Approximate values from a learned model

formula; symmetry; system; method; remark; result
Sr7CaAg8As8; P-6m2; -; ML-r2SCAN and r2SCAN+rVV10; -; wavenumber of the highest-lying longitudinal polar phonon 208 cm-1
HgU2I6; P-31m; -; ML-r2SCAN+rVV10; -; magnetic moment per atom 0.49 μB per atom
Na2AsO(P2O7); P4bm; -; ML-HSE06 hybrid DFT; -; refractive index 1.55
SrYCuSe3; C2/m; -; ML-HSE06 hybrid DFT; -; estimated min. direct gap 1.5 eV
Mg2ICl3; P-3m1; -; ML-r2SCAN+rVV10; -; conduction-band density-of-states effective mass 0.4 m₀
Li2Nb2O3F6; P3121; -; ML-r2SCAN meta-GGA; -; lower limit of lattice thermal conductivity 0.9 W/m·K
Cd3Te2S; Cc; S_i center, at the chemical potential limit most favorable to the defect; ML-r2SCAN+rVV10 with HSE06 band edges; further charges may be stable; formation energy E_f of the defect with charge +1 for a Fermi level at the top of the valence band 1.6 eV
ErCuP2; I4/mmm; -; ML-r2SCAN meta-GGA; -; elastic stiffness C13 64 GPa